{"formula": "RbBr4", "sg": "C2/m", "xc": "ML-r2SCAN+rVV10 shifted to the HSE06 gap", "refractive index at long wavelengths": 2.14}